These calculated values have been blurred a little, so none is exact

At the approximate HSE06 level, a complex of a Ca atom occupying a Hf site and Sc in place of one Hf atom in monoclinic HfO2 (remark: the host may rearrange around Ca_Hf–Sc_Hf(-1)) shows a transition level above valence band (-1/-3) of 2.08 eV. According to approximate HSE06, Ti replacing an Al atom next to interstitial H in α-Al2O3 has a location of ε(0/-1) above the valence band edge of 5.25 eV. According to approximate HSE06, the Hf_Zr-V_Zr pair in monoclinic ZrO2 (remark: the host may rearrange around Hf_Zr–v_Zr(-1); Hf_Zr–v_Zr can rearrange into a lower defect) has a transition level above valence band (-1/-4) of 1.96 eV.